{"formula": "Al3Cd on amorphous ZrO2", "xc": "ML-DFT-r2SCAN", "remark": "a learned potential made the glass; this method failed a lab check", "effective work function [eV]": 3.60}